Estimates, from a fitted model

# ML-estimated refractive index; ML-estimated band gap [eV]; ML-estimated energy of formation [eV/atom]; ML-estimated melting point T_m [K]
AgCoS2 | 3.5, 0.99, -0.39, 1300
VAg3PN3O11 | 1.9, 2.55, -0.9, 580
Ba3Al5Ge3P3O24 | 1.7, 6.16, -3.0, 1700
Pb0.44Cd0.56F2 | 1.7, 5.97, -2.4, 1100
Ca1.03Mn0.84Mg0.1035Sc0.0115Fe0.015C2O6 | 1.7, 4.44, -2.2, 1300
cubic CdCo2Se4 (Fd-3m) | 3.6, 0.63, -0.44, 1300
Na2BiO3 | 2.1, 1.88, -1.5, 1200
Ca2MgP2 | 2.8, 2.07, -1.2, 1600